# Values estimated by a neural network for real and hypothetical materials (not first-principles results)

crystal	method	remark	mean nearest-neighbour bond distance [Å]
amorphous 43.3In2O3·38.8SnO2·11.9SiO2·6Ga2O3	ML-r2SCAN+rVV10	a learned potential made the glass	2.083